orthorhombic LaCsSiO$_4$ (space group Pnma) by ML-r2SCAN meta-GGA -> ε$_s$ 12.5